Surrogate-model predictions

With surrogate r2SCAN+rVV10, we obtain for the ZrNi₃ (10-10) [P6₃/mmc]/Os (10-10) [P6₃/mmc] interface an interfacial work of separation of 6.19 J m-2.
Calculations on Fd-3m Si(100) on P63/mmc CuScO2(11-20) with surrogate r2SCAN+rVV10 yield an interfacial work of separation of 1.52 J m-2.
With surrogate r2SCAN+rVV10, we obtain for I4mm BaSrTi2O6(110) [perovskite (100)] on Pmc21 AlInN2(100) [wurtzite (11-20)] an interfacial work of separation of 2.7 J m-2.
With surrogate r2SCAN+rVV10, we obtain for the NdGa₂ (10-11) [P6/mmm]/SnO (001) [P4/nmm] interface (remark: this method failed a lab check: work of separation) an interfacial work of separation of 0.78 J m-2.